Estimates, from a fitted model

Columns: ML-estimated high-frequency dielectric constant; ML-estimated atomic volume Ω [Å^3]; ML-estimated Debye temperature [kelvins]; ML-estimated fundamental gap [electron volts]; ML-estimated thermal conductivity λ [W/(cm K)]
O4Y2Zn is 3.61, 14.2, 463, 4.73, 0.061
Mn2O19Pr2S6 is 2.99, 13.5, 355, 4.94, 0.0187
Pnma BiFe2TbTe6 is 16.3, 28, 176, 0.06, 0.0094
Mg3In4Se9 is 6.2, 26, 200, 2.07, 0.0263
arsenic(V) chloride is 3.38, 29, 149, 3.05, 0.0133
Rb0.95Tl0.05F is 1.97, 23, 216, 8.39, 0.0121
Fe3GaI18P2 is 5.4, 39, 110, 1.99, 0.0071
Al2Au2CdO7 is 4.65, 12.2, 345, 2.46, 0.0374
O5PtTa2 is 6.6, 12.3, 336, 1.96, 0.0424
BiH6F3O3 is 2.74, 9.9, 296, 4.71, 0.0103
MnCl4 is 4.23, 25, 188, 1.70, 0.0153
Al0.03N0.97O2 is 2.80, 13.1, 230, 3.32, 0.0243
Mn0.34Nb1.66Pb1.83O6.39 is 5.7, 14.0, 310, 2.79, 0.0115
Cu2ZnSn0.24Ge0.76Se4 is 9.0, 22, 261, 1.25, 0.0273
EuBe2TlSb3 is 15.0, 25, 200, 0.28, 0.0193
BaO6TiW is 4.43, 14.0, 368, 3.31, 0.0228
Fm-3m NaI0.9Br0.1 is 3.03, 33, 168, 5.57, 0.0114
ZnCr2Cd3S7 is 7.1, 20, 262, 1.69, 0.0123
Mg3FeSe3.4O0.6 is 5.4, 21, 282, 1.87, 0.0173
Ba2Ni0.94Co0.06MoO6 is 4.88, 13.0, 418, 2.06, 0.0315
Pnma LiO5TaTi is 4.37, 12.1, 473, 3.56, 0.0285
AsBiSe2Te is 29.8, 27, 183, 0.34, 0.0067
Gd2O4Zn is 4.02, 14.5, 367, 4.64, 0.0353
Zr3PRhO10 is 4.28, 12.1, 493, 2.75, 0.0321